Estimates, from a fitted model

For each compound: ML-estimated highest Raman-active frequency [cm⁻¹]; ML-estimated Young's modulus [GPa]; ML-estimated volume per atom [Å^3]; ML-estimated θ_D [K]; ML-estimated bulk modulus K [GPa]
Sr0.75VPb0.25O3 is 767 210 11.98 500 150
Li2Ca(TeO4)2 is 796 146 11.35 480 100
Co2.75Fe0.25Se4 is 281 111 16.69 310 90
Dy2CuGeO6 is 751 177 11.88 420 160
Cs3YbSe3 is 191 21.8 39.6 130 18
CaTe2 is 203 55 31.8 220 39
Si0.99Al0.01O1.972H0.016 is 1240 97 13.12 590 50
Na6Be8S11 is 676 67 17.32 430 44
BaMn0.6GaPt0.4 is 230 47.4 26.6 170 38
Ca0.85Zn0.15O is 504 175 13.28 570 120
La2AlCoO6 is 736 239 11.06 510 180
MgMnTeS6 is 424 47.0 22.5 270 34
K3Ba2GeAu2Se13 is 293 29.7 29.3 160 23
Cd0.09Hg0.91Se is 185 39.1 28.0 150 55
BaSWO6 is 1171 63 14.69 270 53
Tb6TaCoBH4O5 is 1171 172 13.10 370 130
KFePHO5 is 2189 88 11.87 450 60
Ta3.6C0.4Pd3Te16 (C2/m, no. 12) is 312 46.1 26.8 160 38
Zr3Rh4Ge2 is 273 230 16.32 350 190
FeCu2SiS7 is 544 65 19.43 320 53
BaMnH9 is 2015 47.2 9.97 350 27
TiFeBi0.6Nd0.4PbO6 is 724 131 12.71 350 110
LaVTe4 is 257 45.9 29.6 170 42
RbHIF7 is 1229 18.7 15.51 170 13